Surrogate-model predictions

Crystal; Method; Remark; Work of separation [J/m²]
film of Cr₅B₃(112) on KLaO₂(0001); ML-predicted r2SCAN+rVV10; this method failed a lab check: work of separation; 0.89
film of iron rhodium (110) on PtSn₂(110); ML-predicted r2SCAN+rVV10; -; 2.6
film of tantalum monoboride (010) on barium trisulfide (101); ML-predicted r2SCAN+rVV10; this method failed a lab check: work of separation; 3.09
film of barium hexafluorosilicate (112̄0) on calcium hydride (001); ML-predicted r2SCAN+rVV10; -; 0.46
P6/mmm ZrB2(11-20) on Pm-3n W(100); ML-predicted r2SCAN+rVV10; -; 5.14
F-43m SiGe(110) on Pnma LaFeO3(100); ML-predicted r2SCAN+rVV10; -; 2.06
film of SrNbO₃(010) on lanthanum indate (001); ML-predicted r2SCAN+rVV10; this method failed a lab check: work of separation; 2.46
film of Nb₃Te(100) on Ca₃BN₃(110); ML-predicted r2SCAN+rVV10; this method failed a lab check: work of separation; 2.15
film of nickel(100) on ZrNi₃(101̄1); ML-predicted r2SCAN+rVV10; -; 4.25
film of chromium aluminum carbide (101̄0) on indium monotelluride (100); ML-predicted r2SCAN+rVV10; -; 1.15
film of sodium magnesium fluoride (001) on zinc monoarsenide (010); ML-predicted r2SCAN+rVV10; -; 0.49
film of molybdenum(110) on thallium hexachloroplatinate (110); ML-predicted r2SCAN+rVV10; this method failed a lab check: work of separation; 1.89
film of Ba₃SnO(111) on gallium phosphide (111)B; ML-predicted r2SCAN+rVV10; this method failed a lab check: work of separation; 2.16
P21/m Ir4Si5(001) on Pnnm Pd2B(110); ML-predicted r2SCAN+rVV10; -; 2.92
Fd-3m LaRu2(110) on Cmcm YGe3(010); ML-predicted r2SCAN+rVV10; -; 3.56
I4/mcm W5Si3(100) on P6/mmm YB2(10-11); ML-predicted r2SCAN+rVV10; -; 2.76